Estimates for ideal, clean interfaces

formula; functional; remark; interfacial work of separation [J m⁻²]
tetragonal NbP(103) on top of cubic V₃Si(110); ML-estimated r2SCAN+rVV10; -; 4.24
fcc Pt(110) on top of tetragonal NbAs(001); ML-estimated r2SCAN+rVV10; -; 5.28
monoclinic HgCdO₂(111̄) on top of cubic BAs(100); ML-estimated r2SCAN+rVV10; -; 2.38
Fm-3m YH2(111) on Fm-3m SrCl2(111); ML-estimated r2SCAN+rVV10; this method failed a lab check: work of separation; 0.22
Pm-3m ScPt(110) on Pmmn Cu3Al(001); ML-estimated r2SCAN+rVV10; -; 2.68
monoclinic In₂Ge₂O₇(010) on top of rhombohedral Ga₂O₃(0001); ML-estimated r2SCAN+rVV10; -; 2.03
α-V₂C(010) on top of CaCu5-type ThIr₅(112̄1); ML-estimated r2SCAN+rVV10; -; 5.56
P-3m1 Ti2O(0001) on Pna21 CdP2(100); ML-estimated r2SCAN+rVV10; this method failed a lab check: work of separation; 2.17
Y(0001) on B-ended YB2(0001) (aluminium diboride structure); ML-estimated r2SCAN+rVV10; this method has passed no lab check, and failed one on pairs that react; 5.33
TiSi₂(010) [Fddd] on top of fcc Al(110); ML-estimated r2SCAN+rVV10; -; 2.37
Pbam Ru5Si3(110) on Pm-3m TiIr3(110); ML-estimated r2SCAN+rVV10; -; 5.6
cubic TiC(100) on top of 413 MAX phase AlTi₄N₃(0001); ML-estimated r2SCAN+rVV10; -; 4.36
orthorhombic antiperovskite Ba₃GeO(010) on top of tetragonal BiOF(001); ML-estimated r2SCAN+rVV10; -; 0.71
Cmcm CaAg(010) on P6/mmm ThNi2(0001); ML-estimated r2SCAN+rVV10; -; 2.32
α-Ga(111) on top of antiperovskite K₃AuO(110); ML-estimated r2SCAN+rVV10; this method failed a lab check: work of separation; 1.04
cubic Ca₃SnO(100) on top of antifluorite Mg₂Si(110); ML-estimated r2SCAN+rVV10; -; 0.96
Cr(110) on a WO₂(111) (tugarinovite type) substrate; ML-estimated r2SCAN+rVV10; this method has passed no lab check, and failed one on pairs that react; 2.92
P63/mmc Pm(0001) on C2/c Ta2O5(100); ML-estimated r2SCAN+rVV10; this method failed a lab check: work of separation; 1.91
Fm-3m Cu(110) on Fm-3m Rh(110); ML-estimated r2SCAN+rVV10; -; 4.04
cubic HfC(100) on top of cubic YSe(100); ML-estimated r2SCAN+rVV10; -; 1.13
orthorhombic Y₄C₅(100) on top of rhombohedral GeTe(112̄0); ML-estimated r2SCAN+rVV10; this method failed a lab check: work of separation; 1.28
Pm-3m Ba3SnO(110) on I4/m Zr5Te4(100); ML-estimated r2SCAN+rVV10; -; 0.55
fcc Pt(100) on top of delafossite PtCoO₂(0001); ML-estimated r2SCAN+rVV10; -; 5.23
cubic ScAl₃(100) on top of tetragonal InGaP₂(001) [zincblende (100)]; ML-estimated r2SCAN+rVV10; this method failed a lab check: work of separation; 1.73
tetragonal Zr₃Si(110) on top of tetragonal CoPt(100); ML-estimated r2SCAN+rVV10; -; 5.15
P4/nmm BiOBr(001) on I4/mcm RbN3(001); ML-estimated r2SCAN+rVV10; -; 0.23
orthorhombic Pd₃B(001) on top of cubic TiC(100); ML-estimated r2SCAN+rVV10; -; 2.41
hexagonal NbSe₂(0001) on top of trigonal Ti₂O(0001); ML-estimated r2SCAN+rVV10; -; 3.17
Sc(0001) on a TiO2-terminated BaTiO₃(001) (cubic perovskite type) substrate; ML-estimated r2SCAN+rVV10; this method failed a lab check: a work of adhesion's change between two substrates; 3.17
Pnnm Ti2Se(110) on P21/m MoTe2(001); ML-estimated r2SCAN+rVV10; -; 1.93
Fm-3m Pt(111) on Pmc21 AlGaN2(110) [wurtzite (10-10)]; ML-estimated r2SCAN+rVV10; this method failed a lab check: work of separation; 2.49
Pm-3m Ti3InN(110) on I4/mcm Mo5Si3(110); ML-estimated r2SCAN+rVV10; -; 4.17